Q: What does ML-r²SCAN+rVV10 with HSE06 band edges give for an YB$_2$ (11$\bar{2}$0) [P6/mmm]/ZnS (110) [F$\bar{4}$3m] stack (remark: this method failed a lab check)?
A: The barrier height Φ$_{Bn}$ is 1.29 eV.

Task: estimate the ML-r²SCAN result for a dilute Mn solute in Ru in Im-3m.
Answer: heat of solution ΔH$_{sol}$ from the pure element -0.25 eV

Task: estimate the ML-HSE06 result for amorphous Si$_{0.96}$Ta$_{0.04}$O$_x$ (remark: a learned potential made the glass).
Answer: estimated band gap including tail states 6.22 eV

Q: What does ML-r²SCAN give for V$_{\mathrm{B}}^{×}$ in Ca$_4$YbO$_{10}$B$_3$ in Cm (B-rich)?
A: The energy of formation is 8.79 eV.